Surrogate-model predictions

- Hf0.5Zr0.5O2 in hafnia's polar orthorhombic form, with Hf and Zr in alternate (001) planes, Cd substituting for Zr adjacent to I occupying one O site: ML-predicted HSE06 (remark: shallow levels aren't counted) ε(-1/-3) above the valence band maximum 5.09 eV
- polar orthorhombic HfO2, Ta_Hf substitution paired with an extra, interstitial Li atom: ML-predicted HSE06 (remark: shallow levels aren't counted) E(-3/-4) − E_VBM 5.8 eV
- monoclinic Ga2O3, Be_Ga-C_Ga pair: ML-predicted HSE06 (remark: shallow levels aren't counted) transition level above valence band (+2/+1) 0.58 eV
- alpha-GaN, one Cr atom in an interstitial position as a nearest neighbour of a single H interstitial: ML-estimated HSE06 (remark: shallow levels aren't counted) +1/0 charge-state transition energy above the VBM 2.57 eV
- monoclinic ZrO2 [P21/c], complex of substitutional Ag on the Zr sublattice and N substituting for O: ML-predicted HSE06 (remark: shallow levels aren't counted) transition level for -1/-2 relative to the VBM 2.62 eV
- bulk 2H-WSe2, Al_W-Cu_i pair: surrogate HSE06 (remark: shallow levels aren't counted) -1/-2 ionization level above the VBM 0.61 eV
- c-Si, single Li interstitial in the first coordination shell of the Na interstitial: estimated HSE06 (remark: shallow levels aren't counted) ε(+2/0) − E_V 0.98 eV
- 2H-MoS2 [P63/mmc], complex of substitutional iron on the molybdenum sublattice and interstitial iron: ML-HSE06 (remark: shallow levels aren't counted) ε(+1/0) − E_V 1.3 eV